Machine-learning estimates, not calculations

Within ML-predicted r2SCAN+rVV10, TaRu(101) on top of Cu(111) is found to have an interface separation energy of 3.99 J m⁻².
Within ML-predicted r2SCAN+rVV10, CuInSe2(110) on top of OsSi(110) is found to have an interface separation energy of 1.49 J m⁻².
CaAg(010) on top of Ag3Sn(001) was studied in ML-predicted r2SCAN+rVV10, where its interface separation energy equals 1.79 J m⁻².
bcc W(111) on top of VTc(111) was studied in ML-predicted r2SCAN+rVV10, where its interface separation energy equals 8.28 J m⁻².
Within ML-predicted r2SCAN+rVV10, Hf5Ge3(10-10) on top of ScPtSb(110) (remark: this method failed a lab check: work of separation) is found to have an interface separation energy of 3.07 J m⁻².
Within ML-predicted r2SCAN+rVV10, Lu(0001) on top of YPt2(110) is found to have an interface separation energy of 4 J m⁻².
Within ML-predicted r2SCAN+rVV10, ZrTe(10-11) on top of TaAs2(20-1) is found to have an interface separation energy of 2.49 J m⁻².
Gd2BiO2(001) on top of TaN(10-11) (P-6m2) was studied in ML-predicted r2SCAN+rVV10, where its interface separation energy equals 2.99 J m⁻².
Within ML-predicted r2SCAN+rVV10, Im-3m Nb(111) on Fd-3m Bi2Ir2O7(111) is found to have an interface separation energy of 4.02 J m⁻².
a Pt(001) coating on anti-CdI2-type Ta2C(01−11) was studied in ML-predicted r2SCAN+rVV10 (remark: this method has passed no lab check, and failed one on pairs that react), where its work of interfacial separation per unit area equals 5.06 J m⁻².
Within ML-predicted r2SCAN+rVV10, a Pt(001) coating on CuAl2-type Ni2B(112) (remark: this method has passed no lab check, and failed one on pairs that react) is found to have a work of interfacial separation per unit area of 4.27 J m⁻².
Within ML-predicted r2SCAN+rVV10, LaS(100) on top of MgAl2O4(100) (remark: this method failed a lab check: work of separation) is found to have an interface separation energy of 2.05 J m⁻².
TiAl3(112) on top of Cu3Ge(001) was studied in ML-predicted r2SCAN+rVV10, where its interface separation energy equals 2.79 J m⁻².
W2B(001) on top of Ba2ZrS4(001) was studied in ML-predicted r2SCAN+rVV10 (remark: this method failed a lab check: work of separation), where its interface separation energy equals 1.86 J m⁻².
Within ML-predicted r2SCAN+rVV10, Sr3P2O8(01-12) on top of Sr2B2O5(101) is found to have an interface separation energy of 1.21 J m⁻².
Ti5Te4(100) on top of GdAlO3(100) was studied in ML-predicted r2SCAN+rVV10 (remark: this method failed a lab check: work of separation), where its interface separation energy equals 0.89 J m⁻².